Q: What does ML-DFT-PBEsol give for a neutral Mg vacancy in HfPtMg (Cmcm) (Mg-rich)?
A: The ΔE<sub>f</sub> is 1.63 eV.

Task: estimate the ML-DFT-PBEsol result for Y<sub>2</sub>ScCu<sub>3</sub>Ga<sub>4</sub>(110) (P-4m2).
Answer: vacuum work function 3.78 eV

Task: estimate the ML-DFT-r2SCAN result for a-Hf<sub>59</sub>Y<sub>41</sub> (remark: a learned potential made the glass).
Answer: density ρ 9.30 g cm⁻³

Task: estimate the ML-r²SCAN with hybrid band edges result for amorphous Sr0.5Si0.5O1.09N0.27 on 4H-SiC (remark: a learned potential made the glass; this method failed a lab check).
Answer: conduction-edge offset (insulator relative to the semiconductor) 1.14 eV

Q: What does ML-DFT-HSE06 give for Ca<sub>4</sub>SrH<sub>10</sub> (P2<sub>1</sub>)?
A: The predicted band gap E<sub>g</sub> is 3.68 eV.

Task: estimate the ML-DFT-r2SCAN result for CaLaGe (C2/m).
Answer: ħω_p 1.52 eV

Task: estimate the ML-DFT-r2SCAN result for ZnGa<sub>3</sub>Sn<sub>2</sub>As<sub>6</sub>(100) (P-4m2).
Answer: E<sub>surf</sub> 0.60 J/m²

Task: estimate the ML-HSE06 + SOC result for Mg0.0625Zn0.9375O/Al0.8125Ga0.1875N on Mg0.375Zn0.625O(0001) (remark: this method failed a lab check).
Answer: conduction band discontinuity ΔE<sub>c</sub> (positive if higher in the second layer) 1.25 eV